Surrogate-model predictions

surrogate HSE06 run on 4H-SiC, Br on the C site adjacent to Mn in an interstitial position finished: pairing energy for Br_C^× + Mn_i^× → (Br_C–Mn_i)^× (energy released on pairing) = 1.2 eV
ML-HSE06 run on monoclinic HfO2, Cu on the Hf site adjacent to Ti on the Hf site finished: pairing energy for Cu_Hf^• + Ti_Hf^× → (Cu_Hf–Ti_Hf)^• (energy released on pairing) = 0.29 eV